These calculated values have been blurred a little, so none is exact

We ran approximate HSE06 on Hf on Al's site next to interstitial H in w-AlN and found that its (0/-1) level measured from the valence band maximum is 4.98 eV.
When substitutional Ti on the Hf site directly beside one N atom in place of a host O atom in monoclinic HfO2 is calculated with approximate HSE06 (remark: the host may rearrange around N_O–Ti_Hf(+5); N_O(+5) may not be converged), the pair binding energy (N_O(+5) + Ti_Hf(0) → N_O–Ti_Hf(+5)) is 0.91 eV.